Estimates, from a fitted model

compound | ML-estimated band-gap energy [electronvolts]
Cs2.7Rb0.3Bi7Se12 0.55
As0.94P0.06O1.92 4.41
RbNb2PO8 3.68
Cs9RbNd3I19 3.80
ScCoO3 1.72
CaF4 4.13
V2KP0.6As1.4O10 2.28
Cs3Er3P4S16 3.11
Ca3AlAs3 [Pnma] 1.45
MgZnTe2 [I-42d] 2.70
InP0.88Sb0.12 1.07
Se2WO9 3.72
NdV0.75As0.25O4 3.48
Zn1.685In2.0774Sb0.1326S5 2.78
Na0.75FeAg0.25W2O8 [P2/c] 2.11
Hg0.05Be0.95S 3.79